The ML-estimated volume per atom of U3C4P6Te10 equals 23 Å³.
The ML-estimated volume per atom of Ge0.05Th0.95NiO3 equals 11.8 Å³.